Formula	Space group	System	Method	Remark	Result
CsRh₃S₅	C2/m, monoclinic	pair of Cs_Rh and Rh_Cs antisite defects, charge: 0	ML-r2SCAN	-	formation energy of a close antisite pair 5.60 eV
amorphous SiO2/HfO2 with an oxide layer of 75% Th and 25% Eu	-	-	ML-r2SCAN	a learned potential made the glass; this method failed a lab check; the HfO2 is largely crystalline	ΔVth -0.401 V